Machine-learning estimates for known or invented materials.

We ran ML-r²SCAN+rVV10 with HSE06 band edges on the tetragonal MnIr(112)/InSe(0001) (P6_3/mmc) interface (remark: this method failed a lab check) and found that its EF − Ev at the interface is 0.81 eV. We ran ML-r²SCAN+rVV10 with HSE06 band edges on Fd-3m SrPd2(110) on Fm-3m CaO(100) (remark: this method failed a lab check) and found that its EF − Ev at the interface is 3.18 eV. We ran ML-r²SCAN+rVV10 with HSE06 band edges on Cmmm Nb5B6(010) on P-3m1 ZrSe2(0001) (remark: this method failed a lab check) and found that its EF − Ev at the interface is 0.72 eV. We ran ML-r²SCAN+rVV10 with HSE06 band edges on the tetragonal Ni2B(110)/stannite Cu2CdGeTe4(001) interface (remark: this method failed a lab check) and found that its EF − Ev at the interface is 0.29 eV.